Learned estimates of DFT results for known or invented materials:

monoclinic Pb(GeO₃)₂ (P2₁/c, #14), at 300 K | ML-r2SCAN meta-GGA | lattice thermal conductivity (c) 9 W/(m K)
Cu2CaSiO5 (C2/m), at 300 K | ML-r2SCAN+U | lattice thermal conductivity (c) 3.4 W/(m K)
trigonal ScGaWO₆ (P3̄1c, #163), at 300 K | ML-r2SCAN meta-GGA | lattice thermal conductivity (c) 5 W/(m K)
tetragonal Ti₂O₂Te (I4̄2d, #122), at 300 K | ML-r2SCAN+U | lattice thermal conductivity (c) 5 W/(m K)
monoclinic Ba₄Ca₆Mn₁₅O₄₀ (P2₁, #4), at 300 K | ML-r2SCAN+U | lattice thermal conductivity (c) 3.5 W/(m K)
monoclinic RbNaYCl₅ (C2/c, #15), at 300 K | ML-r2SCAN+rVV10 | lattice thermal conductivity (c) 0.6 W/(m K)
orthorhombic CuRbZrS₄ (Imma, #74), at 300 K | ML-r2SCAN meta-GGA | lattice thermal conductivity (c) 0.9 W/(m K)
orthorhombic Cu₂NiGeO₅ (Pmn2₁, #31), at 300 K | ML-r2SCAN+U | lattice thermal conductivity (c) 9 W/(m K)